{"compound": "Al₆YNdBa₂S₁₄", "space_group": "P-42₁m", "method": "ML-HSE06", "remark": "4f levels left out", "estimated band gap [eV]": 3.8}
{"compound": "Ba₂FeC₂N₂", "space_group": "P-1", "method": "ML-HSE06", "estimated band gap [eV]": 1.3}
{"compound": "Cu2MnMgTe2S2", "space_group": "Fmm2", "method": "ML-HSE06", "estimated band gap [eV]": 0.0}
{"compound": "lead tin sulfide Pb₂SnS₆", "space_group": "P-3m1", "method": "ML-HSE06", "estimated band gap [eV]": 1.1}
{"compound": "silver zinc gallium sulfide AgZnGaS₃", "space_group": "Cm", "method": "ML-HSE06", "estimated band gap [eV]": 1.9}
{"compound": "K₂WO₈", "space_group": "P2₁/c", "method": "ML-G0W0 with spin-orbit coupling", "estimated band gap [eV]": 5.7}
{"compound": "InGaTeSe", "space_group": "P3m1", "method": "ML-HSE06", "estimated band gap [eV]": 1.0}
{"compound": "BaGaCdBi₂ intermetallic", "space_group": "P3m1", "method": "ML-HSE06", "estimated band gap [eV]": 0.0}
{"compound": "BiCoF5", "space_group": "C2/c", "method": "ML-HSE06", "estimated band gap [eV]": 4.7}
{"compound": "thallium barium iodide Tl₂BaI₄", "space_group": "Cmmm", "method": "ML-HSE06", "estimated band gap [eV]": 3.3}
{"compound": "K2NaNpSe4", "space_group": "P2/m", "method": "ML-HSE06", "estimated band gap [eV]": 1.1}
{"compound": "calcium yttrium hafnium phosphide CaY₃HfP₂₃", "space_group": "I-42d", "method": "ML-HSE06", "estimated band gap [eV]": 1.2}